{"formula": "BaRu2Sb2", "sg": "P4/nmm", "xc": "ML-r2SCAN", "700–1350 nm absorption cross section per volume of a sphere in water in the small-particle limit [μm²/μm³]": 6.53}
{"formula": "Ag14IrZn", "sg": "Amm2", "xc": "ML-r2SCAN", "700–1350 nm absorption cross section per volume of a sphere in water in the small-particle limit [μm²/μm³]": 2.76}